CoAsO4 (room temperature) — ML-estimated atomic volume: 11.73 Å³
ML-estimated atomic volume of PtNd2Hg0.96Mg0.04S5 [I4/mcm] at 300 K: 22.1 Å³ per atom